Learned estimates of DFT results for possibly hypothetical materials (not simulated directly)

Crystal; Symmetry; Method; Lowest unscreened intraband plasma energy over electric-field directions [eV]
monoclinic Ti₂₈V₄ZnSn₇Ru₂₄; Pm; ML-r2SCAN+rVV10; 1.42
trigonal Ca₂CoZn₆; P-3m1; ML-r²SCAN; 3.64
orthorhombic LaMgSi₂; Amm2; ML-r²SCAN; 2.11
tetragonal TiMnNi₂Pt₂Al₂; P-4m2; ML-r²SCAN; 3.62
Pt6Ag2Sn; Immm; ML-r²SCAN; 3.47
tetragonal CsMgGa₃GeMoIr; I-4m2; ML-r²SCAN; 1.46
rhombohedral Ba₂Ga₄Te₂Pt₃Au₂; R3m; ML-r²SCAN; 1.40
tetragonal YPd₂As₂; I4/mmm; ML-r²SCAN; 4.16
orthorhombic Pt₃Mg₂In; Cmmm; ML-r²SCAN; 5.58
rhombohedral SrLa₁₂Mg₂Zn₆Rh₃; R-3m; ML-r²SCAN; 1.97
IrRu5; C2/m; ML-r²SCAN; 8.33
orthorhombic La₃Ir₃Y₂; Cmcm; ML-r²SCAN; 1.95